* Ag₃In₃S₈Sn (R3̄m): ML-r2SCAN meta-GGA (remark: without LO-TO splitting) highest optical phonon frequency at Γ 300 cm⁻¹
* a-SiO₂-ZrO₂-La₂O₃ (molar ratio 79.8:13.8:6.4): ML-r2SCAN meta-GGA (remark: a learned potential made the glass) static relative permittivity εr 7.07
* W, Ba as a dilute alloying solute: ML-r2SCAN meta-GGA enthalpy of dissolution of the solute from its elemental form 7.27 eV
* As₂O₉Si₃(112̄0) (P6₃/m): ML-r2SCAN meta-GGA surface energy σ 0.74 J/m2
* In₂Ir₃LuO₁₂(310) (C2/m), from the bulk band edges: ML-r2SCAN meta-GGA ionisation energy 5.87 eV
* Pa-3 PdAs2(111) on F-43m BeTe(110): ML-r2SCAN+rVV10 with HSE06 band edges (remark: this method failed a lab check) barrier height ΦBn 1.57 eV
* MgZrSn (Pnma): ML-r2SCAN meta-GGA E_form -0.38 eV per atom
* Al₂MgO₄ (Fd3̄m), Mgᵢ migration, ion charge: 2, path: the easiest: ML-HSE06 on a learned potential's paths activation barrier for hopping 0.60 eV
* CePo₂Rb(0001) (P6₃/mmc), from the bulk band edges: ML-HSE06 hybrid DFT ionisation energy 2.12 eV
* BaFe₈O₂₄Pt₁₁(110) (C2/m): ML-r2SCAN meta-GGA surface energy σ 1.23 J/m2
* a-Si₀.₇₂Zr₀.₁₅Y₀.₁₃O₀.₉₇N₀.₆₅: ML-r2SCAN+rVV10 (remark: a learned potential made the glass) formation energy -2.36 eV per atom
* Cl₆Rb₂Ru (C2/m): ML-HSE06 hybrid DFT estimated electronic band gap 1.83 eV
* Al3GaN4 (Cm): ML-r2SCAN meta-GGA average linear thermal expansion coefficient at room temperature 3.2 ppm/K
* P4/mbm Mo3B2(100) on F-43m GaP(110): ML-r2SCAN+rVV10 (remark: this method failed a lab check) interface separation energy 3.05 J/m2
* Er3Cu2Mn3 (Cmcm): ML-r2SCAN meta-GGA ρ(300 K) 114 μΩ cm
* La₀.₅Y₀.₅Al₀.₅Ga₀.₅O₃–K₀.₅Ag₀.₅Nb₀.₇₅Sb₀.₂₅O₃ heterointerface, strained to SrTiO₃ (001): an ML model of a dielectric-dependent hybrid + SOC (remark: this method failed a lab check) conduction band offset ΔEc (positive if lower in the first layer) -3.56 eV
* F₂₄In₃Sc₅Zn₃ (P312): ML-r2SCAN meta-GGA (remark: without LO-TO splitting) highest optical phonon frequency at Γ 556 cm⁻¹
* Zr₃Tl/a-HfO₂ interface: ML-r2SCAN meta-GGA (remark: a learned potential made the glass) W_sep (unrelaxed) 2.65 J/m2
* Ta₃Tl/a-ZrO₂ interface, with 4.5 O/nm² at the interface: ML-r2SCAN meta-GGA (remark: a learned potential made the glass) W_sep (unrelaxed) 2.86 J/m2
* BeGeSb₂ (I4̄2d): ML-r2SCAN+rVV10 estimated electronic band gap 0.18 eV
* PbHf0.75Ti0.25O3/LaAl0.5Sc0.5O3 on NdScO3(001): an ML model of a dielectric-dependent hybrid + SOC (remark: this method failed a lab check) valence band offset ΔEv (positive if lower in the second layer) 0.96 eV
* F₄MnSb (I4₁/amd): ML-r2SCAN+U (remark: without LO-TO splitting) highest optical phonon frequency at Γ 423 cm⁻¹
* Ru₂Sc₃Si₃ (P1): ML-r2SCAN meta-GGA bulk modulus K 136 GPa
* TiTe₂(0001) (P3̄m1)/AlN(112̄0) (P6₃mc): ML-r2SCAN+rVV10 with HSE06 band edges (remark: this method failed a lab check) barrier height ΦBn 3.92 eV
* HfPtS₆Te (P1): ML-r2SCAN meta-GGA E_form -0.71 eV per atom
* SiO₂(101) (I4̄2d) on FeS₂(100) (Pa3̄): ML-r2SCAN+rVV10 with HSE06 band edges valence band offset ΔEv (positive if lower in the substrate) -2.83 eV
* InNa₃Pd₂(210) (P2₁/c): ML-r2SCAN+rVV10 surface energy σ 0.62 J/m2
* Na₂S (Fm3̄m), Na self-interstitial: ML-r2SCAN+rVV10 with HSE06 band edges (remark: further charges may be stable) trap level Et − Ev (+/0) 3.41 eV
* C₄Mo₃Re (P6̄m2): ML-r2SCAN meta-GGA estimated electronic band gap 0.00 eV
* Pnma NdScO3(100) on P63/mmc MoSe2(0001): ML-r2SCAN+rVV10 with HSE06 band edges (remark: 4f levels left out) valence band offset ΔEv (positive if lower in the substrate) -1.67 eV
* Al3Tc8Os9O4 (P3m1), (11-20) surface: ML-r2SCAN meta-GGA E_vac − EF 4.84 eV
* B₁₂F₃H₉Zn (P1̄): ML-r2SCAN meta-GGA G 6.1 GPa